At the ML-hybrid DFT (HSE06) level, carbon incorporated on the boron sublattice in ZnGaO(BO$_3$) (Pnma) (remark: further charges may be stable) shows a (+1/0) charge transition level above the VBM of 4.13 eV.
At the ML model of a learned potential level, Si$_{0.48}$Al$_{0.31}$Sc$_{0.21}$O$_x$N$_y$ glass (N/(N+O) = 0.22) shows a density (d) of 2.90 g/cm³.